ML estimates for real and hypothetical materials (not simulated directly).

formula	symmetry	theory	ε∞
BiFeF6	Fm-3m	ML-HSE06	2.5
C14H12N4O5	F-43m	ML-HSE06	2.8